According to ML-r2SCAN meta-GGA, the (10-1) face of Ac6O5S [C2/m] has a surface energy σ of 0.69 J/m^2.

According to ML-r2SCAN meta-GGA, the (411) face of AlO5Ra3 [I4/mcm] has a surface energy σ of 0.64 J/m^2.

At the ML-r2SCAN meta-GGA level, the (10-10) face of Ca2CoLa5NaSb6 [P63/mmc] shows a surface energy σ of 0.72 J/m^2.

According to ML-r2SCAN meta-GGA, the (112) face of Cs2O12TeTiW2 [C2/m] has a surface energy σ of 0.86 J/m^2.

At the ML-r2SCAN meta-GGA level, the (131) face of Ga2Ta [Cmcm] shows a surface energy σ of 1.58 J/m^2.

According to ML-DFT (PBEsol), the (321) face of AlSc6Sn [Pm-3] has a surface energy σ of 1.39 J/m^2.

According to ML-r2SCAN meta-GGA, the (110) surface of SrCaHf7N6 [P-42m] has a surface energy σ of 1.32 J/m^2.

According to ML-r2SCAN meta-GGA, the (0001) face of Co2Rh6RuSc3 [R-3m] has a surface energy σ of 2.17 J/m^2.

At the ML-r2SCAN meta-GGA level, the (010) face of GaGe2O8Sb [P21/c] shows a surface energy σ of 1.17 J/m^2.

According to ML-r2SCAN meta-GGA, the (02-21) face of La2Pd16Ti [R3m] has a surface energy σ of 1.52 J/m^2.

According to ML-r2SCAN meta-GGA, the (001) surface of RuRh4Ga5 [P4/mmm] has a surface energy σ of 1.72 J/m^2.

According to ML-r2SCAN meta-GGA, the (103) face of CrGaMgO4 [Imma] has a surface energy σ of 1.75 J/m^2.